These calculated values have been blurred a little, so none is exact

1. 4H-SiC, P_Si-Sc_Si pair: approximate HSE06 energy gain upon P_Si(+1) + Sc_Si(-1) → P_Si–Sc_Si(0) 0.53 eV